{"compound": "Fr3Al2H9", "space_group": "P6_3/mmc", "method": "ML-DFT (r2SCAN)", "predicted bandgap [eV]": 3.62}
{"compound": "PdZr2S4", "space_group": "Fd-3m", "method": "ML-DFT (r2SCAN)", "predicted bandgap [eV]": 0.00}
{"compound": "Sc8CoSn2", "space_group": "Immm", "method": "ML-DFT (r2SCAN)", "predicted bandgap [eV]": 0.00}
{"compound": "FeTiAsSe2", "space_group": "P2/m", "method": "ML-r2SCAN+rVV10", "predicted bandgap [eV]": 0.00}
{"compound": "TlCu2InS4", "space_group": "I-4", "method": "ML-DFT (r2SCAN)", "predicted bandgap [eV]": 0.00}
{"compound": "NbAu2", "space_group": "I4/mmm", "method": "ML-DFT (r2SCAN)", "predicted bandgap [eV]": 0.00}
{"compound": "Pt5TlSi", "space_group": "P4/mmm", "method": "ML-DFT (r2SCAN)", "predicted bandgap [eV]": 0.00}
{"compound": "HfSi4Mo5S10·2NH3", "space_group": "Pm", "method": "ML-rev-vdW-DF2", "predicted bandgap [eV]": 1.02}